# Properties predicted by machine learning for materials that may not exist

compound, space group, system, theory, remark, result
Al2Si3N6, Cm, "(100) surface, from the bulk band edges", ML-HSE, -, VBM depth below vacuum 6.96 eV
GdAgTi2O6, Pmc21, -, ML-HSE, -, estimated band-gap energy 3.68 eV
trigonal Ra3PaTa5O18, No. 150, -, ML-r²SCAN, -, low-frequency dielectric constant 20.4
trigonal Mg3Al14O24, No. 164, -, ML-r²SCAN, -, valence-band hole effective mass 5.5 m_e
trigonal MgAl2C2(10-11) covered by α-GaGeTe(0001), -, -, ML-r²SCAN+rVV10 with HSE06 band edges, -, band offset VBM(GaGeTe) − VBM(MgAl2C2) -0.46 eV
amorphous Hf82Co18 oxide, -, -, ML-r²SCAN+rVV10, a learned potential made the glass, energy of formation -3.46 eV per atom
crystalline W3MoN4 on an amorphous HfO2 substrate, -, -, ML-r²SCAN, a learned potential made the glass; this method failed a lab check, eWF 4.78 eV
trigonal K2Pr18Ba21, No. 147, -, ML-r²SCAN+rVV10, -, modulus of rigidity 7.9 GPa
triclinic Mg16MnSi7O32, No. 1, -, ML-r²SCAN, -, estimated band-gap energy 1.69 eV
orthorhombic VRuGaB2, No. 59, "Va_Ga[0] defect, gallium-rich environment", ML-r²SCAN, -, ΔEf 0.46 eV
monoclinic Sc3Mg2Zn4, No. 12, -, ML-r²SCAN, -, E_form -0.27 eV per atom
orthorhombic Hf2InN, No. 63, "Vac_N[0] defect, nitrogen-rich environment", ML-r²SCAN, -, ΔEf 3.89 eV
cubic Mn2CrBi2Sb3, No. 216, -, ML-r²SCAN+rVV10, -, E_form 0.02 eV per atom
hexagonal V4ZnC2S, No. 187, "Va_S[0] defect, sulfur-rich environment", ML-r²SCAN, -, ΔEf 2.79 eV
monolayer GaTe contacted by NiSi2(110), -, -, ML-r²SCAN+rVV10 with HSE06 band edges, this method failed a lab check, n-type Schottky barrier 0.86 eV
monolayer SnO contacted by Zn(10-10), -, -, ML-r²SCAN+rVV10, -, Wad (unrelaxed) 0.36 J m⁻²
hexagonal InN(0001)A/cubic BaSnO3(100) stack, -, -, ML-r²SCAN+rVV10, this method failed a lab check, work of separation 2.34 J m⁻²
triclinic Bi2As2O5S, No. 2, "(01-1) slab, from the bulk band edges", ML-r²SCAN, -, VBM depth below vacuum 5.31 eV
monoclinic KTlIn2Br4, No. 10, -, ML-r²SCAN and r²SCAN+rVV10, -, high-frequency relative permittivity 4.59
monoclinic CrNi16Ge15, No. 8, -, ML-r²SCAN, -, modulus of rigidity 65 GPa
Ba2Zr2FeCoF18, Cc, at 300 K, ML-r²SCAN+U, -, isotope-pure lattice thermal conductivity (LTC) 0.91 W m-1 K-1
rhombohedral CaBi2ZrO6, No. 146, -, ML-r²SCAN, -, high-frequency relative permittivity 5.06
orthorhombic ScCr2B4, No. 71, -, ML-r²SCAN, -, E_form -0.59 eV per atom
cubic SrCoFe4O8, No. 216, T/K = 300, ML-r²SCAN+U, -, isotope-pure lattice thermal conductivity (LTC) 6.9 W m-1 K-1
"glassy indium-antimony-tellurium-selenium (34 at.% In, 33 at.% Sb, 23 at.% Te and 10 at.% Se)", -, -, ML-r²SCAN+rVV10, a learned potential made the glass, E-modulus 32.3 GPa
tetragonal Na3TiF7, No. 127, -, ML-r²SCAN, -, high-frequency relative permittivity 2.13
C6H10S, C2/c, -, ML-r²SCAN, -, r2SCAN-calculated ε_inf 2.78
glassy Al25Si10.8Ti2.7O56N5.5, -, -, an ML model of a learned potential, -, ρ_mass 2.79 g/cm3
amorphous As91Sc9 oxynitride with 18% N, -, -, ML-HSE, a learned potential made the glass, estimated Eg (with band tails) 3.56 eV
orthorhombic HfV3C4, No. 65, "Va_C[0] defect, carbon-rich environment", ML-r²SCAN, -, ΔEf -0.24 eV
orthorhombic Cd3BeO4, No. 31, -, ML-HSE, -, estimated band-gap energy 1.77 eV
triclinic B6AsH15, No. 2, -, ML-r²SCAN+rVV10, -, incompressibility 8.7 GPa